| compound | space group | system | method | remark | result |
|---|---|---|---|---|---|
| Ir5RuSn4 | P2 | - | ML-DFT-r2SCAN | - | universal anisotropy index 0.46 |
| MgSb2O4 | C2/m | - | ML-r²SCAN+rVV10 | - | distance to the next valence band 0.372 eV |
| Sr4In2Te2Se5 | P4/mbm | (100) surface | ML-r²SCAN+rVV10 | - | estimated gap at face 2.01 eV |
| Sr2AgMg4Al3 | P-4m2 | - | ML-DFT-r2SCAN | - | interband ε2 (0.75 eV) 42.6 |
| CaGeSbAs | Cc | Er_Ca, defect formation energy minimized over growth conditions | ML-r²SCAN+rVV10 with HSE06 band edges | further charges may be stable | formation energy with Fermi level at valence band top (charge -1) 2.33 eV |
| BiY4Se5 | C2/m | - | ML-DFT-r2SCAN | - | elastic constant (C33) 92 GPa |
| CaSiBi | Cmcm | - | ML-r²SCAN+rVV10 | - | reflectance (dip in reflectance) 43.9 % |
| Ba3Hg2In9 | Immm | - | ML-DFT-r2SCAN | - | reflectance (450 nm) 64.1 % |